Machine-learning estimates, not calculations

According to ML-estimated r2SCAN+rVV10, P63/mcm Zr5Al3C(10-11) on P63/mmc MoS2(0001) (remark: this method failed a lab check: work of separation) has a work per unit area to separate the interface into two free surfaces of 1.25 J/m².

According to ML-estimated r2SCAN+rVV10, P63/mmc Ti2GaC(0001) on F-43m AlSb(100) (remark: this method failed a lab check: work of separation) has a work per unit area to separate the interface into two free surfaces of 2.9 J/m².

According to ML-estimated r2SCAN+rVV10, cubic ScB₁₂(110)/cubic ZrMo₂(110) has a work per unit area to separate the interface into two free surfaces of 6.02 J/m².

At the ML-estimated r2SCAN+rVV10 level, cubic Co₂MnGa(111)/CsCl-type NdCd(110) shows a work per unit area to separate the interface into two free surfaces of 3.14 J/m².

According to ML-estimated r2SCAN+rVV10, orthorhombic La₃TaO₇(110)/rhombohedral YOF(0001) has a work per unit area to separate the interface into two free surfaces of 0.78 J/m².

At the ML-estimated r2SCAN+rVV10 level, hexagonal ZrB₂(0001)/cubic Cu₃Au(110) shows a work per unit area to separate the interface into two free surfaces of 3.73 J/m².

According to ML-estimated r2SCAN+rVV10, hexagonal Ti₂GaC(0001)/monoclinic Pt₃Si(110) has a work per unit area to separate the interface into two free surfaces of 5.3 J/m².

At the ML-estimated r2SCAN+rVV10 level, AuCu3-type TmIn₃(111)/trigonal SnSe₂(0001) (remark: this method failed a lab check: work of separation) shows a work per unit area to separate the interface into two free surfaces of 1.14 J/m².

According to ML-estimated r2SCAN+rVV10, Im-3m W(110) on Fm-3m Tl2PtCl6(110) (remark: this method failed a lab check: work of separation) has a work per unit area to separate the interface into two free surfaces of 1.07 J/m².

According to ML-estimated r2SCAN+rVV10, cubic RbBr(110)/chalcopyrite CuBS₂(101) has a work per unit area to separate the interface into two free surfaces of 0.46 J/m².

According to ML-estimated r2SCAN+rVV10, α-V₃S(110)/orthorhombic NbB(010) has a work per unit area to separate the interface into two free surfaces of 5.02 J/m².

At the ML-estimated r2SCAN+rVV10 level, hexagonal LiPd(0001)/rhombohedral Bi₂Te₂Se(0001) (remark: this method failed a lab check: work of separation) shows a work per unit area to separate the interface into two free surfaces of 1.32 J/m².